Surrogate-model predictions

formula & method & remark & work of separation [J/m²] \\
\hline
CuPd(110)/α-silicon nitride-structured Si$_3$N$_4$(0001) & ML-estimated r2SCAN+rVV10 & this method failed its lab check & 1.71 \\
Fe(110) covered by NbIr$_3$(111) & ML-estimated r2SCAN+rVV10 & - & 5.29 \\
Bi$_2$Te$_2$S(0001) covered by Ho$_2$O$_2$Se(0001) & ML-estimated r2SCAN+rVV10 & - & 0.27 \\
Pm-3m HoRh(110) on Pm-3m BaZrO3(110) & ML-estimated r2SCAN+rVV10 & this method failed a lab check: work of separation & 1.74 \\